Surrogate-model predictions.

When NaMgScCl6 (P-31c) is calculated with ML-r2SCAN+rVV10 shifted to the HSE06 gap, the predicted E_onset − E_g is 0.069 eV.
When C6H8SrO10Cu2 (P31m) is calculated with ML-r2SCAN+rVV10 shifted to the HSE06 gap, the predicted E_onset − E_g is 0.077 eV.
We ran ML-r2SCAN shifted to the HSE06 gap on Ag3Mg2RuO6 (C2/m) and found that its predicted E_onset − E_g is 0.170 eV.
When Cs3Gd2Br9 (P63/mmc) is calculated with ML-r2SCAN+rVV10 shifted to the HSE06 gap, the predicted E_onset − E_g is 0.160 eV.
We ran ML-r2SCAN shifted to the HSE06 gap on Sm10S19 (Pbca) (remark: 4f levels left out) and found that its predicted E_onset − E_g is 1.037 eV.
We ran ML-r2SCAN+rVV10 shifted to the HSE06 gap on CsAgThCl6 (P-31c) and found that its predicted E_onset − E_g is 0.113 eV.
When SrTe(PO4)2 (C2/m) is calculated with ML-r2SCAN shifted to the HSE06 gap, the predicted E_onset − E_g is 0.149 eV.
We ran ML-r2SCAN+rVV10 shifted to the HSE06 gap on C6H6CaN2O4 (C2/c) and found that its predicted E_onset − E_g is 0.090 eV.
When Cs3Be2H7 (P3m1) is calculated with ML-r2SCAN shifted to the HSE06 gap, the predicted E_onset − E_g is 0.115 eV.
When SrFeTe4O10 (P2_12_12) is calculated with ML-r2SCAN+U shifted to the HSE06 gap, the predicted E_onset − E_g is 0.155 eV.
When AgSr2LaTi4O12 (P-42m) is calculated with ML-r2SCAN shifted to the HSE06 gap, the predicted E_onset − E_g is 0.349 eV.
When MgZn2As2O8 (P1) is calculated with ML-r2SCAN+U shifted to the HSE06 gap, the predicted E_onset − E_g is 0.453 eV.